Surrogate-model predictions

compound  functional  remark  W_sep [J/m^2]
Ru(101̄0) (P6₃/mmc)/LaSeF(101̄0) (P6₃/mmc) stack  surrogate r²SCAN+rVV10  this method failed a lab check: work of separation  0.83